crystal & space group & case & method & remark & result \\
\hline
Rb$_{5}$BiMo$_{4}$O$_{16}$ & C2/c & Cr atom occupying a Mo lattice site (Cr$_{Mo}$) & ML-r2SCAN with HSE06 band edges & further charges may be stable & E(0/−1) - E$_{VBM}$ 3.17 eV \\
KCu$_{7}$Ga$_{8}$O$_{16}$ & C2/m & - & ML-r2SCAN meta-GGA & - & electron effective mass m* 0.54 mₑ \\
CuAl(001) (C2/m)/GaN(110) (F$\bar{4}$3m) interface & - & - & ML-r2SCAN+rVV10 & this method failed a lab check & work of separation 2.23 J/m2 \\
La$_{3}$ZnAlSe$_{7}$ & P6$_{3}$ & - & ML-r2SCAN meta-GGA & - & predicted band gap 2.32 eV \\
Mg$_{3}$Ni$_{6}$PdP$_{2}$ & R$\bar{3}$m & - & ML-r2SCAN meta-GGA & - & bulk modulus K 148 GPa \\
InAs$_{0.3125}$P$_{0.6875}$/Al$_{0.25}$Ga$_{0.75}$As heterojunction on a (110) Ge substrate & - & - & ML-HSE06 + spin-orbit coupling & this method failed a lab check & band offset VBM(first layer) − VBM(second layer) 0.16 eV \\
Zn$_{2}$SiSe$_{4}$ & I$\bar{4}$2d & Br atom occupying a Se lattice site (Br$_{Se}$) & ML-HSE06 hybrid DFT & further charges may be stable & E(+1/0) - E$_{VBM}$ 2.38 eV \\
NaMg$_{2}$ & P6$_{3}$/mmc & - & ML-r2SCAN meta-GGA & - & shear modulus 15.9 GPa \\
CaTmSn$_{2}$Te$_{4}$ & Pm$\bar{3}$m & - & ML-r2SCAN meta-GGA & - & shear modulus 20.5 GPa \\
BaHCl(001) (P4/nmm) contacted by Ag(100) (Fm$\bar{3}$m) & - & - & ML-r2SCAN+rVV10 with HSE06 band edges & this method failed a lab check & Schottky barrier Φ$_{n}$ 1.74 eV \\
a-Mg$_{0.66}$Si$_{0.34}$O$_{x}$N$_{y}$ (N/(N+O) = 0.22) & - & - & ML-r2SCAN meta-GGA & a learned potential made the glass & ΔE$_{f}$ -2.46 eV per atom \\
Sc$_{5}$PdIn$_{4}$ & P4/mmm & - & ML-r2SCAN meta-GGA & - & formation energy -0.61 eV per atom \\
Rb$_{2}$Ba$_{7}$Tb$_{4}$P$_{2}$O$_{18}$ & P$\bar{6}$2c & neutral vacant O site (Vac$_{O}$), O-rich & ML-r2SCAN meta-GGA & - & formation energy 5.08 eV \\
aluminum containing dissolved palladium at 850 kelvin & - & - & ML-r2SCAN meta-GGA & - & grain-boundary segregation free energy ΔG$_{seg}$ -0.37 eV \\
Ca2TeS & P63/mmc & - & ML-r2SCAN+rVV10 & - & hole eff. mass 0.62 mₑ \\
P21/c LaTaO4(100) on P63/mmc WSe2(0001) & - & - & ML-r2SCAN+rVV10 with HSE06 band edges & - & band offset VBM(film) − VBM(substrate) -1.77 eV \\